ScAlGeO$_5$ [Pbam] was studied in ML-r2SCAN, where its high-frequency relative permittivity equals 3.8.
Within ML-r2SCAN, LuMg$_2$ [Imma] is found to have an intrinsic resistivity at 300 K of 20 μΩ·cm.
The (110) surface of C12H22N2O3S [Pc] (from the bulk band edges) was studied in ML-HSE06, where its ionization energy equals 6.3 eV.
The (210) surface of InGa2N3 [Pnma] was studied in ML-r2SCAN, where its specific surface energy equals 1.6 J m⁻².